Surrogate-model predictions

wurtzite ZnO (space group P63mc), extra Fe atom between lattice sites paired with substitutional Ga on the Zn site at nearest-neighbour distance / ML-predicted HSE06 (remark: shallow levels aren't counted) / +2/+1 level, VBM-referenced: 1.95 eV
2H-MoS2, nearest-neighbor pair of the sulfur vacancy and bromine on the sulfur site / ML-predicted HSE06 (remark: shallow levels aren't counted) / thermodynamic charge transition level (+1/0) from the valence band: 0.35 eV
β-Si3N4, complex of N on the Si site and a Sn atom occupying a Si site / ML-HSE06 (remark: shallow levels aren't counted) / transition level above valence band (-1/-2): 3.72 eV
monoclinic HfO2 (space group P21/c), Si at a site normally held by O in the first coordination shell of the La_Hf substitutional defect / estimated HSE06 (remark: shallow levels aren't counted) / thermodynamic charge transition level (-2/-3) from the valence band: 3.97 eV